Surrogate-model predictions for materials that may not exist.

Compound; Symmetry; Functional; Stiffness coefficient c13 [GPa]
Hf3Te4; C2/m; ML-DFT-r2SCAN; 38
ZnYTi(PO4)3; R3c; ML-r2SCAN+U and HSE06; 95
trigonal Ca₂S₃O; P-3m1, No. 164; ML-r2SCAN+U; 31
monoclinic CaHf₂Zr₂NiO₁₀; Cc, No. 9; ML-r2SCAN+U; 111
Y2Cu2AgSi; Fmmm; ML-DFT-r2SCAN; 67
triclinic Ti₂GaMo₃; P-1, No. 2; ML-DFT-r2SCAN; 131
tetragonal Sr₂Ag₃InSi₄; P-4m2, No. 115; ML-DFT-r2SCAN; 54
BaW4N6; Pmm2; ML-DFT-r2SCAN; 80
orthorhombic La₂Mg₄FeAu; Amm2, No. 38; ML-DFT-r2SCAN; 30
hexagonal Ba₃LuRh₂O₉; P6₃/mmc, No. 194; ML-DFT-r2SCAN; 87
tetragonal ordered Mg₀.₅Zn₀.₅RaTe₂; I-4, No. 82; ML-r2SCAN+rVV10 and r2SCAN; 24
MnPd3Ga2; P4/mmm; ML-DFT-r2SCAN; 141
rhombohedral SrMgNiSn; R3m, No. 160; ML-DFT-r2SCAN; 24
orthorhombic Zr₃Ir₃SiP₂; Pnma, No. 62; ML-DFT-r2SCAN; 155
hexagonal Ca₃NiCo₃Ge₂; P-62m, No. 189; ML-DFT-r2SCAN; 48
orthorhombic Ca₂ZnNP; Cmc2₁, No. 36; ML-DFT-r2SCAN; 42